Surrogate-model predictions

{"formula": "Fm-3m CaF2(111) on I41/amd TiO2(101)", "xc": "ML-r2SCAN+rVV10", "work of separation (WoS) [J m⁻²]": 0.72}
{"formula": "cubic MgPd(110) grown on monoclinic As₂Se₃(010)", "xc": "ML-r2SCAN+rVV10", "remark": "this method failed a lab check: work of separation", "work of separation (WoS) [J m⁻²]": 1.04}
{"formula": "Pm-3m NbRh3(110) on Fm-3m CaS(100)", "xc": "ML-r2SCAN+rVV10", "remark": "this method failed a lab check: work of separation", "work of separation (WoS) [J m⁻²]": 1.53}
{"formula": "tetragonal Ba₃SiO₅(112) grown on rhombohedral InF₃(101̄4)", "xc": "ML-r2SCAN+rVV10", "work of separation (WoS) [J m⁻²]": 1.25}
{"formula": "tetragonal Ta₂Se(001) grown on kesterite Cu₂ZnSnS₄(001)", "xc": "ML-r2SCAN+rVV10", "remark": "this method failed a lab check: work of separation", "work of separation (WoS) [J m⁻²]": 0.45}
{"formula": "Pbcn BiVO4(001) on Pmc21 ScAlN2(100) [wurtzite (11-20)]", "xc": "ML-r2SCAN+rVV10", "work of separation (WoS) [J m⁻²]": 2.28}
{"formula": "P-3m1 Ta2C(0001) on P-3m1 MgAl2C2(0001)", "xc": "ML-r2SCAN+rVV10", "remark": "this method failed a lab check: work of separation", "work of separation (WoS) [J m⁻²]": 2.77}
{"formula": "bcc Ta(100) grown on monoclinic Sr₂Ru₃O₁₀(100)", "xc": "ML-r2SCAN+rVV10", "work of separation (WoS) [J m⁻²]": 3.98}
{"formula": "tetragonal TaMoN(001) grown on orthorhombic CsO(011)", "xc": "ML-r2SCAN+rVV10", "remark": "this method failed a lab check: work of separation", "work of separation (WoS) [J m⁻²]": 0.41}
{"formula": "bcc Ta(100) grown on tetragonal Sn(110)", "xc": "ML-r2SCAN+rVV10", "work of separation (WoS) [J m⁻²]": 3.22}
{"formula": "Pnma PtSi(100) on F-43m SiC(111)B", "xc": "ML-r2SCAN+rVV10", "remark": "this method failed a lab check: work of separation", "work of separation (WoS) [J m⁻²]": 3.45}
{"formula": "orthorhombic MoP₂(021) grown on hexagonal Ti₂GaC(101̄0)", "xc": "ML-r2SCAN+rVV10", "work of separation (WoS) [J m⁻²]": 1.94}